Machine-learning estimates, not calculations

β-Si3N4 (P63/m), vacant silicon site beside a Sn_Si substitution / surrogate HSE06 (remark: shallow levels aren't counted) / ε(-1/-2) referenced to the valence band edge 1.76 eV
wurtzite AlN, Mo on the Al sublattice in the first coordination shell of a vacant Al site / ML-estimated HSE06 / association energy for Mo_Al(+1) + v_Al(0) → Mo_Al–v_Al(+1) 2.17 eV
4H-SiC, substitutional Zn on the Si site directly beside P at a site normally held by Si / estimated HSE06 / binding energy associated with P_Si(+1) + Zn_Si(0) → P_Si–Zn_Si(+1) 0.2 eV
m-ZrO2, Cd_Zr-Cl_O complex / estimated HSE06 (remark: shallow levels aren't counted) / position of the -1/-2 level above the VBM 5.15 eV
theta-Al2O3, Na on Al's site next to interstitial F / ML-HSE06 / pair binding energy at total charge -2 0.93 eV
Hf0.5Zr0.5O2 in hafnia's polar orthorhombic form, with Hf and Zr in alternate (001) planes, Sc_Hf-Ti_Zr pair / surrogate HSE06 / binding energy for all-neutral constituents 0.14 eV
InP (F-43m), migration of interstitial Zr, zinc-blende, charge +2 / ML-estimated r2SCAN / rate-limiting migration barrier 1.48 eV
diamond cubic Si, Te_Si-Na_i complex / ML-estimated HSE06 / energy gain upon Te_Si(0) + Na_i(+1) → Te_Si–Na_i(+1) 0.41 eV
bixbyite Y2O3, Si atom occupying an Y site beside Se substituting for O / estimated HSE06 (remark: shallow levels aren't counted) / transition level above valence band (+1/-1) 4.68 eV
wurtzite BeO, F on O's site next to La on Be's site / ML-HSE06 / pair binding energy for a Fermi level at the valence band's top -0.53 eV
wurtzite GaN, substitutional Te on the N sublattice beside Ga on the N site / ML-estimated HSE06 / binding energy (positive if they attract) (Ga_N(+4) + Te_N(+1) → Ga_N–Te_N(+5)) -1.01 eV
monoclinic HfO2, Ta_Hf substitutional defect next to Be substituting for Hf / ML-predicted HSE06 (remark: shallow levels aren't counted) / transition level for -2/-3 relative to the VBM 5.54 eV
Si2N2O (Cmc21), B on the Si sublattice directly beside substitutional O on the Si site / surrogate HSE06 (remark: shallow levels aren't counted) / ε(0/-1) above the valence band maximum 2.6 eV
cubic GaAs, first-neighbour pair formed by Si substituting for Ga and one F atom in an interstitial position / surrogate HSE06 / binding energy (positive if they attract) (Fermi level at mid-gap) 0.49 eV
zircon, ZrSiO4, La on Zr's site next to Sc on Si's site / ML-HSE06 / association energy for La_Zr(0) + Sc_Si(0) → La_Zr–Sc_Si(0) 0.36 eV
bixbyite In2O3 (Ia-3), interstitial Fe next to interstitial Mn / surrogate HSE06 / neutral binding energy 0.52 eV
β-Ga2O3, Mn interstitial in the first coordination shell of substitutional Cl on the O site / surrogate HSE06 / binding energy of the complex formed via Cl_O(+1) + Mn_i(+2) → Cl_O–Mn_i(+3) -1.03 eV
ceria (CeO2) (Fm-3m), vacancy of Ce next to interstitial Cu / ML-predicted HSE06 / binding energy with pair and constituents neutral 5.1 eV
h-BN, Be in place of one B atom next to substitutional Ga on the B sublattice / ML-estimated HSE06 / binding energy associated with Be_B(0) + Ga_B(0) → Be_B–Ga_B(0) 0.46 eV
zinc-blende GaP, nearest-neighbour configuration of one Nb atom in place of a host Ga atom and the La-on-Ga substitution / ML-HSE06 / binding energy associated with La_Ga(0) + Nb_Ga(0) → La_Ga–Nb_Ga(0) 0.17 eV
tetragonal SrTiO3, N_O-O_i complex / estimated HSE06 / complex binding energy for total charge -1 0.28 eV
SiO2 (P3221), Sr migration by the interstitial mechanism, α-quartz, charge +2 / estimated r2SCAN / long-range migration barrier 0.36 eV
La2O3 (P-3m1), Ga(i) [-1], hexagonal / ML-predicted HSE06 / kinetic barrier to long-range diffusion 0.86 eV
In0.5Ga0.5As, with In and Ga in alternate (001) planes (the real alloy is mostly random), complex of cadmium replacing an indium atom and a Li_In substitution / ML-predicted HSE06 / complex binding energy for total charge -3 -0.59 eV
diamond, P atom occupying a C site next to a N interstitial / ML-predicted HSE06 (remark: shallow levels aren't counted) / transition level above valence band (0/-1) 5.1 eV
HfSiO4 (I41/amd), Sn_Si-C_i pair / estimated HSE06 / energy lowering upon pairing, Sn_Si(0) + C_i(-2) → Sn_Si–C_i(-2) 0.87 eV
cubic CaF2, P substituting for F directly beside N at an interstitial site / surrogate HSE06 / neutral complex dissociation energy 2.44 eV
orthorhombic YF3, Zr(i), q = +4 / ML-estimated r2SCAN / kinetic barrier to long-range diffusion 2.34 eV
zinc-blende CdTe, F_Te substitutional defect and one I atom in place of a host Te atom on neighbouring sites / surrogate HSE06 / association energy for F_Te(+1) + I_Te(+1) → F_Te–I_Te(+2) -0.02 eV
MoS2 (P63/mmc), In(i) in charge state +3, bulk 2H / estimated r2SCAN / migration enthalpy 1.27 eV
hexagonal GeO2, nearest-neighbor pair of Zr in place of one Ge atom and S in place of one O atom / ML-HSE06 / neutral-state association energy -0.19 eV